Estimated by a model fitted to DFT

Formula  Space group  System  Theory  Remark  Result
monoclinic ZrO2  P21/c  N on O's site next to Si on O's site  ML-HSE06  -  pair binding energy at total charge +1 2.21 eV
β-Ga2O3  -  Ca in place of one Ga atom next to a Cr_i interstitial  ML-estimated HSE06  shallow levels aren't counted  transition level above valence band (+1/0) 3.24 eV
HfO2  Pca21  La_Hf-Mo_Hf pair  surrogate HSE06  -  stabilization energy of the pair in La_Hf(-1) + Mo_Hf(+1) → La_Hf–Mo_Hf(0) 0.37 eV
cubic BN  -  Br substituting N and migrating via a N vacancy [-1]  estimated r2SCAN  -  migration enthalpy 7.35 eV
α-Al2O3  -  Cr on interstitial sites in the 0 charge state  estimated HSE06  -  migration barrier 3.13 eV
HfZrO4  Pc  substitutional Y on the Hf site next to Ag occupying one Zr site, an ordered alloy  estimated HSE06  shallow levels aren't counted  E(-1/-2) − E_VBM 1.2 eV
CaF2  Fm-3m  nearest-neighbor pair of substitutional selenium on the fluorine sublattice and silver replacing a calcium atom  ML-HSE06  shallow levels aren't counted  thermodynamic charge transition level (+1/0) from the valence band 2.7 eV
anatase TiO2  -  Mn in interstitial configuration [+2]  surrogate r2SCAN  -  rate-limiting migration barrier 0.78 eV
3C-SiC  F-43m  P_Si-N_i pair  ML-estimated HSE06  -  binding energy with the Fermi level at the valence band's top -0.46 eV
2H-MoS2  P63/mmc  C at a site normally held by S next to the Hf-on-Mo substitution  estimated HSE06  shallow levels aren't counted  -1/-2 level relative to the VBM 0.88 eV
rhombohedral LaAlO3  -  first-neighbour pair formed by substitutional Ta on the La site and the Fe_Al substitutional defect  surrogate HSE06  shallow levels aren't counted  +3/+2 ionization level above the VBM 0.6 eV
InP  F-43m  Mn interstitial, q = 0, zinc-blende  ML-estimated HSE06  -  activation energy for migration 0.59 eV
α-quartz SiO2  -  vacancy of Si next to interstitial F  estimated HSE06  -  energy released by the reaction v_Si(-2) + F_i(-1) → v_Si–F_i(-3) 0.16 eV
w-AlN  -  nearest-neighbor pair of Te replacing a N atom and substitutional Sc on the Al sublattice  estimated HSE06  -  binding energy of the pair in charge state -1 0.6 eV
bixbyite Y2O3  -  empty Y lattice site in the first coordination shell of a single Cu interstitial  ML-predicted HSE06  -  binding energy (positive if they attract) (v_Y(0) + Cu_i(+2) → v_Y–Cu_i(+2)) 1.69 eV
wurtzite ZnO  P63mc  Cd in place of one Zn atom paired with S at an O site  surrogate HSE06  -  binding energy, neutral complex from neutral partners -0.04 eV